Surrogate-model predictions

ML-r2SCAN+rVV10 run on Pt2Ge3 (100) on NiF2 (110) (remark: this method failed a lab check: work of separation) finished: interface separation energy = 0.81 J/m^2
ML-r2SCAN+rVV10 run on MgCu2 (111) on Ni (100) finished: interface separation energy = 3.68 J/m^2